Surrogate-model predictions

- K2NiF4-type Sr2TiO4(001)–Bi(0001) interface: ML-r2SCAN+rVV10 (remark: this method failed a lab check: a work of adhesion's change between two substrates) work of interfacial separation per unit area 0.4 J m-2
- Pd-terminated delafossite-type PdCoO2(0001)–Ca(111) interface: ML-r2SCAN+rVV10 (remark: this method has passed no lab check, and failed one on pairs that react) work of interfacial separation per unit area 3.5 J m-2
- Re-terminated rhenium diboride-type ReB2(0001)–La(111) interface: ML-r2SCAN+rVV10 (remark: this method has passed no lab check, and failed one on pairs that react) work of interfacial separation per unit area 3.1 J m-2
- tetragonal CoPt(101)/orthorhombic TiB(001) interface: ML-r2SCAN+rVV10 interface separation energy 4.1 J m-2
- P4/nmm HfSiS(001) on C2/m Hf2Te(100): ML-r2SCAN+rVV10 interface separation energy 1.2 J m-2
- P63/mmc TaS2(0001) on Fm-3m K2Te(110): ML-r2SCAN+rVV10 (remark: this method failed a lab check: work of separation) interface separation energy 0.4 J m-2
- Pnma BaH2(100) on Fm-3m Ba2MgWO6(100): ML-r2SCAN+rVV10 interface separation energy 1.8 J m-2
- orthorhombic ZrGe2(010)/hexagonal ThIr5(10-10) interface: ML-r2SCAN+rVV10 interface separation energy 3.7 J m-2